a-Ga13Ge35Si7Se45 | ML-r2SCAN+D3 (remark: a learned potential made the glass) | ΔEf: -0.20 eV per atom
amorphous Ta51Si33Y16 oxynitride with 28% N | ML-r²SCAN (remark: a learned potential made the glass) | ΔEf: -2.47 eV per atom